Estimated by a model fitted to DFT

diamond cubic Si in Fd-3m, Ge on Si's site next to Sc on Si's site by ML-predicted hybrid DFT (HSE06) → E_bind (positive = bound) for Fermi level in the middle of the gap 0.1 eV